Approximate values from a learned model for materials that may not exist (not simulated directly)

Calculations on the Pt₃Sn(111)–Sr-terminated SrHfO₃(101) interface with ML-r²SCAN+rVV10 with HSE06 band edges yield an electron barrier height of 2.94 eV.

With ML-r²SCAN+rVV10 with HSE06 band edges, we obtain for the Ag(001)–NaCl(110) interface an electron barrier height of 2.62 eV.

Calculations on the Ta(110)–MgO(001) interface with ML-r²SCAN+rVV10 with HSE06 band edges yield an electron barrier height of 2.67 eV.

With ML-r²SCAN+rVV10 with HSE06 band edges, we obtain for the Ga(010)–LiAlO₂(100) interface an electron barrier height of 2.87 eV.